Output of a DFT surrogate for possibly hypothetical materials.

According to ML-r²SCAN, monoclinic Y2B8O15 (space group P2_1) has a CBM effective mass of 4.0 m_0.
According to ML-r2SCAN+rVV10, bilayer VFe2Te3 (remark: this method failed a lab check) has a work of adhesion of 0.329 J m-2.